pyrite-type RuSe2(100)/cubic Rb2PtCl6(100) stack by ML-r2SCAN+rVV10 with HSE06 band edges => valence offset (film less substrate) 1.43 eV
PdSe<sub>2</sub>(001) (Pbca) with a NaF(100) (Fm-3m) overlayer by ML-r2SCAN+rVV10 with HSE06 band edges => valence offset (film less substrate) -3.57 eV
MgO(100) (Fm-3m) with a RbNdSe<sub>2</sub>(10-14) (R-3m) overlayer by ML-r2SCAN+rVV10 with HSE06 band edges (remark: 4f levels left out) => valence offset (film less substrate) 1.73 eV
SrSnO<sub>3</sub>(010) (Pnma) with a HfO<sub>2</sub>(100) (Pca2<sub>1</sub>) overlayer by ML-r2SCAN+rVV10 with HSE06 band edges => valence offset (film less substrate) -0.27 eV
Cu<sub>2</sub>CdSiSe<sub>4</sub>(010) (Pmn2<sub>1</sub>) with a Rb<sub>2</sub>Te(111) (Fm-3m) overlayer by ML-r2SCAN+rVV10 with HSE06 band edges => valence offset (film less substrate) 0.94 eV
Te<sub>2</sub>SO<sub>7</sub>(010) (Pmn2<sub>1</sub>) with a KYS<sub>2</sub>(10-14) (R-3m) overlayer, fit 3 by ML-r2SCAN+rVV10 with HSE06 band edges => valence offset (film less substrate) 3.93 eV
BeO(0001)A (P6<sub>3</sub>mc) with a RbSmSe<sub>2</sub>(10-14) (R-3m) overlayer by ML-r2SCAN+rVV10 with HSE06 band edges (remark: 4f levels left out) => valence offset (film less substrate) 2.96 eV
LaAlO<sub>3</sub>(11-20) (R-3c) with a ZnGa<sub>2</sub>Se<sub>4</sub>(100) (I-4) overlayer by ML-r2SCAN+rVV10 with HSE06 band edges => valence offset (film less substrate) 1.20 eV
CdS(0001)A (P6<sub>3</sub>mc) with a CaCN<sub>2</sub>(01-12) (R-3m) overlayer by ML-r2SCAN+rVV10 with HSE06 band edges => valence offset (film less substrate) 0.02 eV
F-43m ZnTe(110) on R-3 CaSnF6(11-20) by ML-r2SCAN+rVV10 with HSE06 band edges => valence offset (film less substrate) 6.14 eV
KTaO<sub>3</sub>(100) (Pm-3m) with a PbS(100) (Fm-3m) overlayer by ML-r2SCAN+rVV10 with HSE06 band edges => valence offset (film less substrate) 2.61 eV
LaN(100) (Fm-3m) with a GaAs(110) (F-43m) overlayer by ML-r2SCAN+rVV10 with HSE06 band edges => valence offset (film less substrate) 0.26 eV
P212121 As2O5(100) on R-3 La4Ti3O12(10-14) by ML-r2SCAN+rVV10 with HSE06 band edges => valence offset (film less substrate) -1.59 eV
Ge(100) (Fd-3m) with a SrBi<sub>2</sub>O<sub>4</sub>(100) (C2/m) overlayer by ML-r2SCAN+rVV10 with HSE06 band edges => valence offset (film less substrate) -2.75 eV
SrWO<sub>4</sub>(112) (I4<sub>1</sub>/a) with a Ca<sub>3</sub>PN(110) (Pm-3m) overlayer by ML-r2SCAN+rVV10 with HSE06 band edges => valence offset (film less substrate) 5.31 eV
Sr<sub>2</sub>Sn(100) (Pnma) with a ScTaO<sub>4</sub>(010) (P2/c) overlayer by ML-r2SCAN+rVV10 with HSE06 band edges => valence offset (film less substrate) -4.98 eV
ZnTe(110) (F-43m) with a Na<sub>2</sub>S(111) (Fm-3m) overlayer by ML-r2SCAN+rVV10 with HSE06 band edges => valence offset (film less substrate) -0.31 eV
GeTe(111) (Fm-3m) with a GaN(100) (F-43m) overlayer by ML-r2SCAN+rVV10 with HSE06 band edges => valence offset (film less substrate) -2.39 eV
Ba<sub>2</sub>BiSbO<sub>6</sub>(11-20) (R-3) with a PdSe<sub>2</sub>(001) (Pbca) overlayer by ML-r2SCAN+rVV10 with HSE06 band edges => valence offset (film less substrate) 0.89 eV
Ge<sub>3</sub>N<sub>4</sub>(10-10) (P31c) with a CoF<sub>2</sub>(100) (P4<sub>2</sub>/mnm) overlayer by ML-r2SCAN+rVV10 with HSE06 band edges => valence offset (film less substrate) -0.60 eV
BaS(100) (Fm-3m) with an AlInP<sub>2</sub>(100) (P-4m2) [zincblende (110)] overlayer by ML-r2SCAN+rVV10 with HSE06 band edges => valence offset (film less substrate) 1.05 eV
MgBe<sub>2</sub>N<sub>2</sub>(0001) (P-3m1) with a Sr<sub>2</sub>Ge(001) (Pnma) overlayer by ML-r2SCAN+rVV10 with HSE06 band edges => valence offset (film less substrate) 2.48 eV
P63/mmc BN(0001) on P-4m2 InGaP2(001) [zincblende (100)] by ML-r2SCAN+rVV10 with HSE06 band edges => valence offset (film less substrate) -2.14 eV
Fd-3m ZnAl2O4(110) on P63/mmc BaAgP(10-10) by ML-r2SCAN+rVV10 with HSE06 band edges => valence offset (film less substrate) -4.14 eV
YSF(0001) (P6<sub>3</sub>/mmc) with a Ge(111) (Fd-3m) overlayer by ML-r2SCAN+rVV10 with HSE06 band edges => valence offset (film less substrate) 2.45 eV
F-43m GaP(111)B on F-43m GaAs(111)B by ML-r2SCAN+rVV10 with HSE06 band edges => valence offset (film less substrate) -0.47 eV
Al<sub>2</sub>O<sub>3</sub>(0001) (R-3c) with a SrCO<sub>3</sub>(001) (Pnma) overlayer by ML-r2SCAN+rVV10 with HSE06 band edges => valence offset (film less substrate) -0.20 eV
InGaN<sub>2</sub>(100) (Pmc2<sub>1</sub>) [wurtzite (11-20)] with a CuAlS<sub>2</sub>(110) (I-42d) overlayer by ML-r2SCAN+rVV10 with HSE06 band edges => valence offset (film less substrate) 0.30 eV
Pnma Na2S5(110) on I-42d CuInSe2(101) by ML-r2SCAN+rVV10 with HSE06 band edges => valence offset (film less substrate) -0.72 eV
KF(100) (Fm-3m) with a CdGeAs<sub>2</sub>(101) (I-42d) overlayer by ML-r2SCAN+rVV10 with HSE06 band edges => valence offset (film less substrate) 3.89 eV
Pmn21 Ag3PSe4(010) on F-43m BAs(110) by ML-r2SCAN+rVV10 with HSE06 band edges => valence offset (film less substrate) -0.44 eV
RbBr(100) (Fm-3m) with an Y<sub>2</sub>SiO<sub>5</sub>(11-1) (C2/c) overlayer, fit 2 by ML-r2SCAN+rVV10 with HSE06 band edges => valence offset (film less substrate) -0.14 eV